# Machine-learning estimates for possibly hypothetical materials (not first-principles results)

Formula	Space group	Theory	Elastic constant C$_{11}$ [GPa]
Sr$_6$Sb$_3$O	Cmc2$_1$	ML-r2SCAN+rVV10	55
Mg$_2$GaGe	Amm2	ML-r2SCAN	117
CaIrGa5	P4/mmm	ML-r2SCAN	168
CoNi$_4$In$_5$	P4/mmm	ML-r2SCAN	172
Ca$_2$SnF$_8$	C2/m	ML-r2SCAN	123
Sr2Pt3AgSi4	P-4m2	ML-r2SCAN	191
Hf$_6$WBi$_2$	P-62m	ML-r2SCAN	177
FePdAg	P-62m	ML-r2SCAN	203